Approximate values: calculated results with some random noise added.

The table lists the approximate PBE0 ε(5+/2+) − Ev for a C dopant on an O site next to a Ti dopant on an In site (C_O–Ti_In) in bixbyite In2O3 (Ia-3) (remark: the host may rearrange around C_O–Ti_In(+5); C_O–Ti_In(+5) may not be converged) as about 2.59 eV.
Approximate r²SCAN puts the ε(0/1-) − Ev for a substitutional Ga atom next to a substitutional Ga atom (Ga_Si–Ga_Si) in Si at 0.2 eV.
The entry for an Al dopant on a Hf site next to a C dopant on an O site (Al_Hf–C_O) in monoclinic ordered Hf0.5Zr0.5O2 (Pc, chemically ordered alloy) (remark: the host may rearrange around Al_Hf–C_O(+5); Al_Hf–C_O(+5) may not be converged) records the approximate r²SCAN ε(5+/3+) − Ev as about 1.16 eV.
Approximate HSE06 puts the ε(0/1-) − Ev for N on O's site next to Sn on Si's site in alpha-quartz SiO2 (P3221) at about 3.8 eV.
Using approximate r²SCAN, we find that the ε(2+/0) − Ev for As on Si's site next to interstitial F in diamond cubic Si (Fd-3m) is 0.5 eV.
We consider a N dopant on an O site next to an O vacancy defect (N_O–Vac_O) in monoclinic ZnGaInO4 (P2/m, chemically ordered alloy) (remark: the host may rearrange around N_O–v_O(+7); N_O–v_O(+7) may not be converged; N_O–v_O(+6) may not be converged), for which the approximate PBE0 ε(7+/6+) − Ev is about 0.7 eV.
Here the ε(2+/0) − Ev for a F dopant on an O site next to a F dopant on an O site (F_O–F_O) in orthorhombic Si2N2O (Cmc21) is given by approximate r²SCAN as 2.2 eV.
For a system consisting of a Be dopant on an Al site next to a Li dopant on an Al site (Be_Al–Li_Al) in AlN, the approximate r²SCAN ε(0/1-) − Ev is about 0.41 eV.
Estimated ε(5+/4+) − Ev for a N dopant on an O site next to a Si dopant on an Al site (N_O–Si_Al) in rhombohedral perovskite AlLaO3 (remark: N_O–Si_Al(+5) may not be converged) (approximate r²SCAN): -0.5 eV.
As for S on O's site next to Si on Hf's site in monoclinic HfO2 (P21/c) (remark: some electrons of S_O–Si_Hf(-2) may be the host's own; a level of S_O–Si_Hf may be missing), the ε(0/2-) − Ev with approximate r²SCAN comes out at 4.52 eV.
System: a C dopant on a Ga site next to a Ge dopant on a Ga site (C_Ga–Ge_Ga) in GaN; functional: approximate HSE06; ε(2+/1+) − Ev: about 2.9 eV.
The approximate PBE0 data give the ε(4+/2+) − Ev for a Mg dopant on a Hf site next to a S dopant on an O site (Mg_Hf–S_O) in monoclinic HfO2 (remark: Mg_Hf–S_O(+4) may not be converged) as 1.8 eV.
We report the approximate HSE06 ε(3+/1+) − Ev for an Al dopant on a Zn site next to a Te vacancy defect (Al_Zn–Vac_Te) in ZnTe (remark: Al_Zn–v_Te can rearrange into a lower defect) as about 0.5 eV.
Applied to a Hf dopant on an Al site next to a Sc dopant on an Al site (Hf_Al–Sc_Al) in AlN, approximate HSE06 gives the ε(1+/0) − Ev as about 4.7 eV.
For the ε(0/1-) − Ev for B on Al's site next to Zr on Al's site in wurtzite AlN (P63mc), the approximate HSE06 value is about 4.77 eV.
